Surrogate-model predictions

compound  symmetry  case  functional  migration barrier [eV]
HfO2  Pca21  Al migration by the interstitial mechanism, polar orthorhombic, charge -1  ML-r²SCAN  1.5